Machine-learning estimates, not calculations

Task: estimate the estimated HSE06 result for substitutional Be on the Zr site immediately neighbouring one Ba atom in place of a host Zr atom in monoclinic ZrO2.
Answer: binding energy, neutral complex from neutral partners 2.4 eV

Task: estimate the estimated HSE06 result for platinum in place of one silicon atom beside a chlorine atom occupying a carbon site in 4H-SiC (remark: shallow levels aren't counted).
Answer: charge transition level (+2/+1) below the conduction band minimum 2.05 eV

Task: estimate the estimated HSE06 result for the Ba_Hf-Y_Hf complex in polar orthorhombic HfO2.
Answer: pair binding energy at total charge -3 -0.24 eV

Task: estimate the surrogate HSE06 result for a nearest-neighbor pair of substitutional Te on the O sublattice and Te in place of one O atom in hafnon, HfSiO4.
Answer: binding energy with the Fermi level at the conduction band's bottom 0.06 eV

Q: What does ML-predicted HSE06 give for one B atom in place of a host Ga atom with Ag on the In sublattice as its nearest neighbour in InGaZnO4 in P2/m (an ordered alloy) (remark: shallow levels aren't counted)?
A: The (-1/-2) level measured from the valence band maximum is 1.51 eV.

Q: What does estimated HSE06 give for the Sb_Ti-Cr_i pair in anatase TiO2?
A: The binding energy (positive if they attract) (between neutral defects) is 0.09 eV.

Task: estimate the ML-HSE06 result for a Cr_i interstitial beside a vacant In site in zinc-blende InP.
Answer: binding energy associated with v_In(-1) + Cr_i(+1) → v_In–Cr_i(0) 2.33 eV

Q: What does surrogate HSE06 give for Ag on Hf's site next to Ba on Hf's site in HfZrO4 in Pc (an ordered alloy) (remark: shallow levels aren't counted)?
A: The transition level above valence band (0/-1) is 0.91 eV.

Task: estimate the ML-estimated HSE06 result for Hf on Ge's site next to In on Ge's site in α-quartz GeO2.
Answer: defect-pair binding energy for Hf_Ge(0) + In_Ge(0) → Hf_Ge–In_Ge(0) 0.3 eV

Q: What does ML-estimated HSE06 give for the As vacancy adjacent to the As_Ga substitutional defect in zinc-blende GaAs (remark: shallow levels aren't counted)?
A: The E(+1/0) − E_VBM is 0.9 eV.

Q: What does estimated r2SCAN give for the Sn_Ca-V_Ca pair [-2] in fluorite CaF2?
A: The activation energy for migration is 2.04 eV.

Task: estimate the surrogate HSE06 result for a nearest-neighbor pair of an aluminum vacancy and molybdenum at an aluminum site in wurtzite AlN.
Answer: fixed-charge binding energy (q = -2) 2.16 eV

Q: What does ML-predicted HSE06 give for Mo substituting for Ce and the Si_O substitutional defect side by side in ceria (CeO2)?
A: The binding energy at E_F = mid-gap is 0.19 eV.

Task: estimate the estimated HSE06 result for S on Se's site next to interstitial vanadium (V, which isn't a vacancy) in 2H-WSe2 in P63/mmc.
Answer: binding energy Eb (neutral pair from neutral constituents, positive if bound) 0.1 eV

Q: What does ML-estimated HSE06 give for Ni at a C site paired with Sn replacing a C atom in diamond?
A: The energy lowering upon pairing, Ni_C(+1) + Sn_C(0) + h⁺ → Ni_C–Sn_C(+2) is 1.85 eV.

Q: What does ML-predicted HSE06 give for Al on Ga's site next to Nb on Ga's site in beta-Ga2O3?
A: The binding energy for E_F pinned at mid-gap is 0.04 eV.